Estimates, from a fitted model

# ML-estimated highest phonon frequency [cm⁻¹]; ML-estimated Hill shear modulus [GPa]; ML-estimated Young's modulus [gigapascals]; ML-estimated total thermal conductivity [W/(m K)]
Ba2LiIO6 | 702 48 117 2.24
CuAg(SeO4)2 | 929 16 41.6 2.19
Mg2As0.9P1.1O7 | 1212 60 154 4.15
P-31c AgC2KS2 | 1454 9 22.7 1.08
SiSnO4 | 1037 78 195 19.6
FeCl3O9 | 1169 13 33.5 2.47
Nd1.94Dy0.06Pt2O7 | 659 79 203 4.60
MgZn2F6 | 548 43 112 6.3